Estimates for ideal, clean interfaces

- tetragonal CuAu(001) with an orthorhombic ZrPtGe(001) overlayer: ML-estimated r2SCAN+rVV10 work of separation 3.5 J/m2